Values estimated by a neural network for materials that may not exist (not first-principles results).

Compound	Space group	Method	Remark	Result
tetragonal Nb4VTe4	I4/m	ML-r2SCAN	-	bulk modulus B 65 GPa
Ti3W gate on hafnium oxide	-	ML-r2SCAN	a learned potential made the glass; this method failed a lab check	effective metal work function 3.58 eV
Er3Si5 in contact with c-BN (110)	-	ML-r2SCAN	-	interface energy 2.72 J/m^2
1L-HfS2 contacted by magnesium (0001)	-	ML-r2SCAN+rVV10 with HSE06 band edges	this method failed a lab check	Schottky barrier height for electrons 0.26 eV